# Values estimated by a neural network for possibly hypothetical materials (not first-principles results)

ML-r2SCAN+rVV10 with HSE06 band edges run on SrO(110)–Tl(0001) interface finished: electron barrier height = 1.55 eV
ML-r2SCAN+rVV10 with HSE06 band edges run on Ir(111) on La-ended La2SiO5(010) (X1 oxyorthosilicate structure) finished: electron barrier height = 3.09 eV